Surrogate-model predictions

surrogate HSE06 run on 4H-SiC, nearest-neighbour pair of an interstitial F atom and substitutional B on the C site finished: binding energy (positive if they attract) (B_C(0) + F_i(+1) → B_C–F_i(+1)) = 2.17 eV
surrogate HSE06 run on monoclinic HfO2 (P21/c), Re on the Hf sublattice immediately neighbouring Mo at a site normally held by Hf finished: association energy for Mo_Hf(-1) + Re_Hf(-1) → Mo_Hf–Re_Hf(-2) = 0.16 eV
ML-HSE06 run on monoclinic ZrO2 (P21/c), Al substituting for Zr paired with Li at a Zr site finished: binding energy (positive if they attract) (Al_Zr(0) + Li_Zr(+1) → Al_Zr–Li_Zr(+1)) = 1.24 eV